Machine-learning estimates, not calculations

Formula	Space group	Case	Functional	Binding energy (positive if they attract) (between neutral defects) [eV]
m-HfO₂	-	Cd_Hf-La_Hf complex	ML-predicted HSE06 hybrid DFT	1.1
wurtzite AlN	P63mc	Ge on Al's site next to Na on Al's site	ML-predicted HSE06 hybrid DFT	4.83